| Crystal | Symmetry | Theory | Bulk modulus B [GPa] |
|---|---|---|---|
| monoclinic Ga4Ag2Sr3 | C2/m, no. 12 | ML-r²SCAN | 44.4 |